crystal, space group, case, theory, remark, result
Li4Cu, R-3m, (01-15) surface, ML-r²SCAN+rVV10, -, surface energy γ 0.61 J/m²
NaTl5Br6, #12, -, ML-r²SCAN+rVV10, -, formation energy per atom -1.05 eV per atom
VB on Ga2AsP(110), -, -, ML-r²SCAN with HSE06 band edges, this method failed a lab check, φBn 0.91 eV
"amorphous Hf–Al–Si–O (17.9 at.% Hf, 10.9 at.% Al, 6.3 at.% Si and 64.9 at.% O)", -, -, ML-r²SCAN+rVV10, a learned potential made the glass, ΔE_form -3.43 eV per atom
YNbPt2Sn2, #31, "La_Sn defect, under the most favorable growth conditions for the defect", ML-r²SCAN with HSE06 band edges, further charges may be stable, defect formation enthalpy with the Fermi energy at midgap 2.10 eV
Sr9Tc7BiP7F15, P4/nmm, -, ML-HSE06 hybrid DFT, -, estimated Eg 0.07 eV
Cd3Si2O5(OH)4 homobilayer (parent space group 185), -, -, ML-r²SCAN+rVV10, this method failed a lab check, W_sep 0.411 J/m²
CaY2ZrO6, R3, Ge on Zr's site, ML-r²SCAN with HSE06 band edges, further charges may be stable, charge-state transition level (0/1-) referenced to the VBM 5.02 eV
GaCuB5O10, #72, -, ML-r²SCAN and HSE06, -, electronic contribution to the dielectric constant 2.79
film of TiPdGe on SiGe(001), -, -, ML-r2SCAN meta-GGA, -, interfacial energy γ 0.87 J/m²
Yb2CdPdO6, #14, -, ML-r2SCAN meta-GGA, -, me* 31 m0
ZnB2SiN4, #31, -, ML-r2SCAN meta-GGA, -, electronic dielectric permittivity εel (r2SCAN meta-GGA) 4.71